| crystal | symmetry | case | theory | remark | transition level ε(0/-1) measured from the VBM [eV] |
|---|---|---|---|---|---|
| hexagonal barium zirconium silicate | No. 188 | missing Si atom (v_Si) | ML-r2SCAN with HSE06 band edges | further charges may be stable | 2.5 |